# Output of a DFT surrogate for possibly hypothetical materials

AgAlMo2O8 (C2/c) was studied in ML-r2SCAN meta-GGA, where its Poisson ratio equals 0.306.

SrCuBr6 (P-1) was studied in ML-r2SCAN meta-GGA, where its Poisson ratio equals 0.293.

HfSnGeO6 (P1) was studied in ML-r2SCAN meta-GGA, where its Poisson ratio equals 0.294.

Ca3ZnTa2O9 (P-3m1) was studied in ML-r2SCAN meta-GGA, where its Poisson ratio equals 0.316.

Within ML-r2SCAN meta-GGA, ScMnSe4 (P4/mmm) is found to have a Poisson ratio of 0.330.

Within ML-r2SCAN meta-GGA, Y6S2P3Se (P3m1) is found to have a Poisson ratio of 0.228.

Hf6ZrTa2Ti3Sb4 (P1) was studied in ML-r2SCAN meta-GGA, where its Poisson ratio equals 0.310.

Within ML-r2SCAN meta-GGA, Sn5Al2Ge (I4/mcm) is found to have a Poisson ratio of 0.341.